amorphous Ni52Si30Zr18
functional: ML-r2SCAN meta-GGA
remark: a learned potential made the glass; the modulus is about 15% above a fully relaxed glass's
Young's modulus E: 146 GPa

Zr3PdS8 (space group R-3m)
functional: ML-HSE06 hybrid DFT
predicted E_g: 0.81 eV